Machine-learning estimates, not calculations

ML-hybrid DFT (HSE06) predicts that a defect pair of B incorporated on the Hf sublattice and Sc incorporated on the Hf sublattice in monoclinic HfO₂ has an E_bind (B_Hf′′ + Sc_Hf′ -> (B_Hf-Sc_Hf)′′′, energy released on pairing) of -0.19 eV.
ML-hybrid DFT (HSE06) gives a defect pair of Cl incorporated on the C sublattice and the vanadium interstitial in 4H-SiC an E_bind (Cl_C••• + vanadiumᵢ•• -> (Cl_C-vanadiumᵢ)•••••, energy released on pairing) of -2.1 eV.
surrogate hybrid DFT (HSE06) gives a defect pair of P incorporated on the Al sublattice and the K interstitial in θ-Al₂O₃ (C2/m) an E_bind (neutral defects, energy released on pairing) of 1.84 eV.
ML-predicted hybrid DFT (HSE06) gives Ag interstitial migration in α-quartz SiO₂ (P3₂21) (doubly positive) a migration barrier of 0.2 eV.
ML-predicted hybrid DFT (HSE06) gives the Zn–vacancy pair moving on the Si sublattice in Si (doubly positive) a migration barrier of 1.29 eV.
ML-hybrid DFT (HSE06) predicts that a defect pair of Fe incorporated on the Al sublattice and an Al vacancy in AlN (aluminum nitride) has an E_bind (E_F = E_v + E_g/2, energy released on pairing) of 0.4 eV.
surrogate hybrid DFT (HSE06) predicts that Be on C's site next to interstitial Na in C (Fd-3m) (remark: shallow levels aren't counted) has a (0/1+) CTL above the VBM of 0.56 eV.
ML-hybrid DFT (HSE06) predicts that a defect pair of S incorporated on the N sublattice and the vanadium interstitial in GaN (gallium nitride) (remark: shallow levels aren't counted) has a (3+/4+) CTL above the VBM of 0.81 eV.